Estimated by a model fitted to DFT

With estimated hybrid DFT (HSE06), we obtain for the Zn_Ga-P_O associate in beta-gallium sesquioxide a binding energy E_b for P_O• + Zn_Ga′ ⇌ (P_O–Zn_Ga)× (energy released on pairing) of 0.6 eV.